## Al7O2F17 (Cc)
ML-r2SCAN results
CBM effective mass: 0.6 mₑ

## C14I30N4O10 (P-1)
ML-r²SCAN+rVV10 results
CBM effective mass: 5 mₑ

## SrCuInS3 (Cmcm)
ML-r²SCAN+rVV10 results
CBM effective mass: 0.3 mₑ

## Ba4Pd3HfO12 (R-3m)
ML-r2SCAN results
CBM effective mass: 3 mₑ

## Tl2FeO2 (I4/mmm)
ML-r²SCAN+rVV10 results
CBM effective mass: 0.4 mₑ

## FrYMnI6 (P312)
ML-r²SCAN+U+rVV10 results
CBM effective mass: 2.7 mₑ

## Fr2RbRh3Cl12 (R-3)
ML-r2SCAN results
CBM effective mass: 5 mₑ

## B18H18ICl (I-42m)
ML-r²SCAN+rVV10 results
CBM effective mass: 1.8 mₑ

## Ni2SiO4 (Fd-3m)
ML-r2SCAN results
CBM effective mass: 4 mₑ

## Na3Zn2CdSb3Se9 (Pc)
ML-r2SCAN results
CBM effective mass: 0.5 mₑ

## KBiTi2O6 (I4mm)
ML-r²SCAN, without spin-orbit coupling, over all directions results
CBM effective mass: 1.2 mₑ

## LaYSe3 (P-6)
ML-r²SCAN+rVV10 results
CBM effective mass: 0.5 mₑ